Within ML-r2SCAN+rVV10, P6/mmm YSi2(10-10) on Fm-3m ScN(100) (remark: this method failed a lab check) is found to have a work of separation of 1.31 J/m².
the ZnAl₂Te₄(100) [I4̄]/MoTe₂(0001) [P6₃/mmc] interface was studied in ML-r2SCAN+rVV10 (remark: this method failed a lab check), where its work of separation equals 0.14 J/m².
the CaCN₂(011̄2) [R3̄m]/Sb₂Te₂Se(0001) [R3̄m] interface was studied in ML-r2SCAN+rVV10 (remark: this method failed a lab check), where its work of separation equals 0.28 J/m².
Fm-3m PrN(100) on F-43m InP(110) was studied in ML-r2SCAN+rVV10 (remark: this method failed a lab check), where its work of separation equals 0.79 J/m².